1. Sc5Y3Tb2Se5O10 in P3m1: ML-r2SCAN (remark: 4f levels left out) predicted band gap 1.71 eV
2. Ir2Tb18Na4I3Br21(0 2 1) slab in Pmm2: ML-r2SCAN+rVV10 work function 3.22 eV
3. Ta2PrAcSe8 in C222: ML-r2SCAN+rVV10 (remark: 4f levels left out) predicted band gap 0.54 eV
4. GaSb–AlAs1−xPx (x = 0.4375) heterointerface (substrate: InAs0.75P0.25(110)): ML-HSE06 with spin–orbit coupling (remark: this method failed a lab check) hole barrier from the first layer into the second 1.13 eV